Surrogate-model predictions

δ-NbN(100)/PtSn2(110) interface | ML-predicted r2SCAN+rVV10 | work of separation: 1.4 J/m²
Pm-3m HoHg(110) on Ia-3 In2O3(110) | ML-predicted r2SCAN+rVV10 (remark: this method failed a lab check: work of separation) | work of separation: 3.3 J/m²
YB6(110)/InGaP2(112) [zincblende (110)] interface | ML-predicted r2SCAN+rVV10 (remark: this method failed a lab check: work of separation) | work of separation: 1.9 J/m²
Bi2Se3(0001)/GaGeTe(0001) interface | ML-predicted r2SCAN+rVV10 | work of separation: 0.3 J/m²